Estimates for ideal, clean interfaces

{"formula": "LaPd₃(111) [Pm-3m]/Li₂S(111) [Fm-3m]", "xc": "ML-r2SCAN+rVV10", "remark": "this method failed a lab check: work of separation", "interfacial work of separation [J/m^2]": 0.8}
{"formula": "Mg-terminated KMgF₃(001)/Fe(110) interface", "xc": "ML-r2SCAN+rVV10", "remark": "this method failed a lab check: a work of adhesion's change between two substrates", "interfacial work of separation [J/m^2]": 0.6}
{"formula": "PbTiO₃(100) [P4mm]/ZrGeO₄(112) [I4₁/a]", "xc": "ML-r2SCAN+rVV10", "interfacial work of separation [J/m^2]": 1.1}
{"formula": "BaAg₅(10-10) [P6/mmm]/TaRu(101) [P4/mmm]", "xc": "ML-r2SCAN+rVV10", "interfacial work of separation [J/m^2]": 2.7}
{"formula": "Pt₂Ge₃(100) [Pnma]/Ti₅Si₃(10-11) [P6₃/mcm]", "xc": "ML-r2SCAN+rVV10", "interfacial work of separation [J/m^2]": 3.7}
{"formula": "Pt₂Te₃(0001) [R-3m]/KPrO₂(0001) [R-3m]", "xc": "ML-r2SCAN+rVV10", "remark": "this method failed a lab check: work of separation", "interfacial work of separation [J/m^2]": 0.3}
{"formula": "Fm-3m Pt(100) on Pmc21 InGaN2(010) [wurtzite (10-10)]", "xc": "ML-r2SCAN+rVV10", "remark": "this method failed a lab check: work of separation", "interfacial work of separation [J/m^2]": 3.1}
{"formula": "Ta₂Ni(110) [I4/mcm]/Li₂Se(111) [Fm-3m]", "xc": "ML-r2SCAN+rVV10", "remark": "this method failed a lab check: work of separation", "interfacial work of separation [J/m^2]": 1.4}
{"formula": "Co₂FeAl(111) [Fm-3m]/PtSn₂(111) [Fm-3m]", "xc": "ML-r2SCAN+rVV10", "interfacial work of separation [J/m^2]": 2.7}
{"formula": "BiTaO₄(010) [Pnna]/FeP₂(001) [Pnnm]", "xc": "ML-r2SCAN+rVV10", "interfacial work of separation [J/m^2]": 1.7}
{"formula": "GdGaO₃(100) [Pnma]/SrCN₂(01-12) [R-3m]", "xc": "ML-r2SCAN+rVV10", "interfacial work of separation [J/m^2]": 1.7}
{"formula": "Y₃Ge₅(001) [Fdd2]/Si(100) [Fd-3m]", "xc": "ML-r2SCAN+rVV10", "remark": "this method failed a lab check: work of separation", "interfacial work of separation [J/m^2]": 1.8}
{"formula": "P63/mmc Re(0001) on P6/mmm TiB2(10-11)", "xc": "ML-r2SCAN+rVV10", "interfacial work of separation [J/m^2]": 4.6}
{"formula": "WSi₂(001) [I4/mmm]/PtSi(100) [Pnma]", "xc": "ML-r2SCAN+rVV10", "interfacial work of separation [J/m^2]": 3.4}
{"formula": "YNi₂(110) [Fd-3m]/TaTe₂(20-1) [C2/m]", "xc": "ML-r2SCAN+rVV10", "interfacial work of separation [J/m^2]": 1.9}
{"formula": "ThRh₃(110) [Pm-3m]/LaPb₃(110) [Pm-3m]", "xc": "ML-r2SCAN+rVV10", "interfacial work of separation [J/m^2]": 3.2}